Estimates from a network trained on simulations for materials that may not exist:

crystal & functional & remark & modulus of elasticity [GPa] \\
\hline
a-Si–B–Al–O–N (19.3 at.% Si, 9.6 at.% B, 9.6 at.% Al, 49.1 at.% O and 12.3 at.% N) & ML-r2SCAN+rVV10 & a learned potential made the glass & 92 \\
a-SiBN:H (54 at.% Si, 7 at.% B, 5 at.% N and 34 at.% H, ρ = 2.215 g/cm³) & ML-r2SCAN+rVV10 & a learned potential made the glass & 95 \\
a-TeSe (atomic ratio Te:Se = 83:17) & ML-r2SCAN+rVV10 & a learned potential made the glass & 18.4 \\
a-Si–La–Zr–O (17.3 at.% Si, 11.3 at.% La, 6.7 at.% Zr and 64.8 at.% O) & ML-r2SCAN+rVV10 & a learned potential made the glass & 82 \\
a-GaGeSiTe (atomic ratio Ga:Ge:Si:Te = 9:42:21:28) & ML-r2SCAN+rVV10 & a learned potential made the glass & 56 \\
a-Hf–Ta–Si–O (28 at.% Hf, 2.6 at.% Ta, 2.3 at.% Si and 67.1 at.% O) & ML-r2SCAN+rVV10 & a learned potential made the glass & 141 \\
a-SiB0.415C0.39N0.634 (ρ = 2.261 g/cm³) & ML-r2SCAN+rVV10 & a learned potential made the glass & 155 \\
a-Nb–Ti–O (24.3 at.% Nb, 5 at.% Ti and 70.7 at.% O) & ML-r2SCAN+rVV10 & a learned potential made the glass & 72 \\
a-Nb–Mg–O–N (22.5 at.% Nb, 15 at.% Mg, 45 at.% O and 17.5 at.% N) & ML-r2SCAN+rVV10 & a learned potential made the glass & 120 \\
a-BiTeSe (atomic ratio Bi:Te:Se = 19:71:10) & ML-r2SCAN+rVV10 & a learned potential made the glass & 20.4 \\
a-In–W–Ga–O (14.9 at.% In, 13.7 at.% W, 3.2 at.% Ga and 68.2 at.% O) & ML-r2SCAN+rVV10 & a learned potential made the glass & 64 \\
amorphous B64Zr20Al16 oxide & ML-r2SCAN+rVV10 & a learned potential made the glass & 67 \\